Learned estimates of DFT results for real and hypothetical materials (not calculations).

We ran ML-DFT-r2SCAN on monoclinic AlGaTe₃ (Cc) and found that its electronic part of the relative permittivity at the r²SCAN level is 8.5. When hexagonal NaBC (P6₃/mmc) is calculated with ML-DFT-HSE06, the ε∞ is 8.1. When InSiS3 (P-31m) is calculated with ML-DFT-HSE06, the ε∞ is 6.05. When orthorhombic ScMgO₃ (P2₁2₁2) is calculated with ML-DFT-r2SCAN, the electronic part of the relative permittivity at the r²SCAN level is 4.11. When tetragonal Li₂AgSbS₄ (I4̄) is calculated with ML-DFT-r2SCAN, the ε∞ is 5.22. We ran ML-DFT-r2SCAN on monoclinic Ga₈O₅(LaO₄)(LaO₃)₃ (Cm) and found that its electronic part of the relative permittivity at the r²SCAN level is 3.79. We ran ML-r2SCAN and r2SCAN+rVV10 on hexagonal Mo₃Te₂Se₄ (P6̄m2) and found that its ε∞ is 13.7. When monoclinic Nb₂NiO₆ (C2/c) is calculated with ML-DFT-r2SCAN, the ε∞ is 5.31. When orthorhombic Mn₃SiO₄F₂ (Pnma) is calculated with ML-DFT-HSE06, the ε∞ is 2.90. When tetragonal SbInGeS₄ (P4̄2₁m) is calculated with ML-r2SCAN and r2SCAN+rVV10, the ε∞ is 8.5. We ran ML-DFT-PBEsol on trigonal CaPr₄Ti₄O₁₅ (P3̄c1) and found that its ε∞ is 6.17. When orthorhombic Ca₃MgNb₄O₁₄ (Pmmm) is calculated with ML-DFT-r2SCAN, the electronic part of the relative permittivity at the r²SCAN level is 4.99. We ran ML-DFT-r2SCAN on monoclinic ZnHgO₂ (C2/c) and found that its electronic part of the relative permittivity at the r²SCAN level is 5.21. We ran ML-DFT-HSE06 on monoclinic SrC₂ (C2/c) and found that its ε∞ is 3.23. When SnTiBr3 (C2/m) is calculated with ML-DFT-HSE06, the ε∞ is 5.35. When monoclinic Li₂ZnHg₃GeO₆ (P2₁/c) is calculated with ML-DFT-r2SCAN, the electronic part of the relative permittivity at the r²SCAN level is 4.90. We ran ML-DFT-r2SCAN on Cs2LiNbSe4 (Fddd) and found that its electronic part of the relative permittivity at the r²SCAN level is 3.91. When monoclinic Cu₂TiO₅ (C2/c) is calculated with ML-r2SCAN and r2SCAN+rVV10, the ε∞ is 13.0. We ran ML-DFT-r2SCAN on Ca2PbO4 (P3m1) and found that its electronic part of the relative permittivity at the r²SCAN level is 4.23. We ran ML-r2SCAN and r2SCAN+rVV10 on monoclinic K₃SbSe₃ (C2/m) and found that its ε∞ is 4.15. We ran ML-DFT-r2SCAN on orthorhombic Mg₂Ti₃O₈ (Pmn2₁) and found that its electronic part of the relative permittivity at the r²SCAN level is 4.63. We ran ML-r2SCAN and r2SCAN+rVV10 on rhombohedral Ge₅S₉O₆ (R3m) and found that its ε∞ is 3.89. When Cd2InSbO6 (I-4) is calculated with ML-DFT-r2SCAN, the ε∞ is 4.63. We ran ML-r2SCAN and r2SCAN+rVV10 on monoclinic CsK₂Y₂ScS₆ (C2) and found that its ε∞ is 4.63.